None of the values below was calculated or measured; each is a machine-learned estimate of what the named method would yield. Some random noise has been added.

We consider molybdenum disilicide (001) coated with aluminum(111), with a sheet density of 9.8e14 S atoms per cm² at the boundary (remark: this method has passed no lab check, and failed one on pairs that react), for which the ML-predicted r²SCAN+rVV10 impurity-modified work of separation is about 1.14 J/m2.
Estimated binding energy (positive if they attract) (between neutral defects) for the Hf_La–Br_O complex in A-La2O3 (ML-predicted hybrid DFT (HSE06)): about 1.0 eV.
The dopant segregation energy obtained with ML-predicted DFT (r2SCAN) for the W interstitial sitting between the cobalt disilicide (fluorite type) film and the germanium(001) surface (remark: an idealized interface) is -4.5 eV.
With exchange and correlation described by ML-predicted hybrid DFT (HSE06), the binding energy (> 0 is attractive) for neutral pair from neutral constituents for the Se_{Si}-H_{i} associate in zinc-blende Si0.5Ge0.5 (alloy with ordered site occupancy) is 1.51 eV.
Note that the ML-predicted hybrid DFT (HSE06) binding energy (positive if they attract) (between neutral defects) for interstitial Cu next to interstitial Nb in anatase TiO2 (I41/amd) is about -0.1 eV.
For Sc at an interstitial site at the interface between NbPt2 and silicon(110) (remark: an idealized interface), the segregation energy (dopant energy at the best interface site minus that inside the semiconductor) at the ML-predicted DFT (r2SCAN) level of theory is -2.9 eV.
When platinum(001) on zinc oxide (10-10) with a sheet density of 8.4e14 Zr atoms per cm² where the two meet (remark: this method failed a lab check: a work of adhesion's change between two substrates) is treated with ML-predicted r²SCAN+rVV10, the relaxed work of separation (cost per unit area of detaching the film, with the impurity on the more favourable face) is 2.5 J/m2.
Based on ML-predicted hybrid DFT (HSE06), the binding energy Eb (isolated defects minus complex) for neutral defects for Cu on Ge's site next to interstitial Cr in zinc-blende SiGe (F-43m, an ordered alloy) is estimated at about 2.1 eV.
The table lists the ML-predicted hybrid DFT (HSE06) binding energy E_b (positive if bound) for neutral defects for a pair made of a substitutional Co impurity at the Hf site and an O self-interstitial in monoclinic hafnium oxide as 1.0 eV.
Turning to a S–Si defect pair (Sᵢ–Si_{Al}) in alpha-Al₂O₃, the ML-predicted hybrid DFT (HSE06) binding energy (positive if they attract) (between neutral defects) amounts to about 4.13 eV.
For W at an interstitial site bound to the Zn4V cluster in diamond-cubic Ge (Fd-3m) (remark: all defects neutral), we find the ML-predicted hybrid DFT (HSE06) stepwise interstitial binding energy to be about 2.55 eV.
In the case of the vacancy-centred N3V cluster in silicon (Si) after capturing a single Na interstitial (remark: all defects neutral), the stepwise interstitial binding energy from ML-predicted hybrid DFT (HSE06) is 3.84 eV.
The ML-predicted hybrid DFT (HSE06) number for the binding energy (neutral defects, positive means attraction) of substitutional Ag adjacent to substitutional vanadium in Ge is about 1.1 eV.
Question: For indium(101) on TaN-terminated ditantalum nitride (11-21) with 6.9 H atoms per square nanometre trapped beneath the film (remark: not checked against measurements), what is the work of separation (relaxed separated slabs minus the joined interface, per unit area, with the impurity on its preferred side) in ML-predicted DFT (r2SCAN)? Answer: about 1.1 J/m2.
